At the ML-r2SCAN level, Ba and Hf on each other's sites in BaHfTe3 in Pnma (charge: 0) shows a site-exchange energy for two neighboring atoms of 3.14 eV.
According to ML-r2SCAN, Pd and Fe on each other's sites in orthorhombic FePdB in Pmmn, orthorhombic (charge: 0) has a site-exchange energy for two neighboring atoms of 0.84 eV.
At the ML-r2SCAN level, Y and Sn on each other's sites in Y2Zr3Sn4 in P21/c (charge: 0) shows a site-exchange energy for two neighboring atoms of 3.03 eV.
According to ML-r2SCAN, Fe and Co on each other's sites in Co5Fe16 in P63mc (charge: 0) has a site-exchange energy for two neighboring atoms of -0.13 eV.